Neural-network predictions for materials that may not exist:

KLuMnS3 in #63
functional: ML-HSE06
high-frequency dielectric constant: 4.53